Predictions of a model fitted to DFT for real and hypothetical materials (not first-principles results)

ML-r2SCAN run on Na2Cu2SnSe4 (C2/m) finished: predicted band gap including spin-orbit coupling = 0.00 eV
ML-r2SCAN+U run on WSnF6 (R-3), absolute temperature 300 K finished: C_v-weighted anharmonic phonon linewidth as % of frequency = 7.90
ML-r2SCAN run on MgHf2O5 (Cmcm) finished: conduction-band polaron binding energy = 173 meV
ML-r2SCAN run on Nb2Ni8IrPt2 (Pm) finished: bulk modulus B = 238 GPa